* Mg8Bi2Te5 (C2, monoclinic): ML-r2SCAN and r2SCAN+rVV10 static k value 10
* Ho2S3 (Pcca, orthorhombic): ML-r2SCAN meta-GGA static k value 18
* NbGaSr2O6 (P2_1/c, monoclinic): ML-r2SCAN meta-GGA static k value 29
* HgCdMg2S4 (I-42m, tetragonal): ML-r2SCAN meta-GGA static k value 9
* Ca5SrS6 (C2/m, monoclinic): ML-r2SCAN and r2SCAN+rVV10 static k value 11
* ZnSc2Se4O12 (Pc, monoclinic): ML-r2SCANh static k value 9
* ZrK2Si2O7 (C2/c, monoclinic): ML-r2SCAN meta-GGA static k value 10
* Ag2Cu(SbO3)4 (P-1): ML-r2SCAN and HSE06 static k value 10
* uvarovite garnet Cr2Ca3Si3O12: ML-r2SCAN+U and HSE06 static k value 9
* GaCl3 (C2/m, monoclinic): ML-r2SCAN and r2SCAN+rVV10 static k value 5.2
* HgZn4Si5As10 (P1): ML-r2SCANh static k value 13
* CdBeRb2Te7 (Cmcm, orthorhombic): ML-r2SCAN and r2SCAN+rVV10 static k value 15
* NH4PbF3 (R3c, rhombohedral): ML-r2SCAN meta-GGA static k value 15
* Fe4P2O9 (P-3c1, trigonal): ML-r2SCAN+U, with HSE06's ε∞ static k value 12
* BiLa6BTe2O18 (P-1, triclinic): ML-r2SCAN meta-GGA static k value 20
* BiSr3I3 (Pm-3m, cubic): ML-r2SCAN+rVV10 static k value 10